Surrogate-model predictions for known or invented materials (not calculations).

crystal; symmetry; theory; bare conduction-electron plasma energy Ep [eV]
ScAlZr4; #97; ML-r2SCAN meta-GGA; 2.74
W3Cu2Se4; #2; ML-r2SCAN meta-GGA; 1.22
Al4Ag8Ca; #139; ML-r2SCAN meta-GGA; 5.17
Al7Rh4La3; #12; ML-r2SCAN meta-GGA; 3.27
SnAl2ScLa; #44; ML-r2SCAN meta-GGA; 2.84
Bi3In3Rb2; #8; ML-r2SCAN+rVV10; 1.51
PdSr4; #221; ML-r2SCAN meta-GGA; 2.90
Sr2PdCuSn4; Amm2; ML-r2SCAN meta-GGA; 4.54
Co2Mn; #141; ML-r2SCAN meta-GGA; 4.91
Rh3Fe3Cd2Tb8; #99; ML-r2SCAN meta-GGA; 2.74
Cd17Ba2; #123; ML-r2SCAN meta-GGA; 3.97
V2YSi; #63; ML-r2SCAN meta-GGA; 2.64
Pt4Cu4Co2Sc3La6; #74; ML-r2SCAN meta-GGA; 2.31
Cu5AlCa6; #65; ML-r2SCAN meta-GGA; 4.81
Hf7MgIn6As5Pb6; #99; ML-r2SCAN meta-GGA; 3.69
Zn4MgY5; #123; ML-r2SCAN meta-GGA; 3.32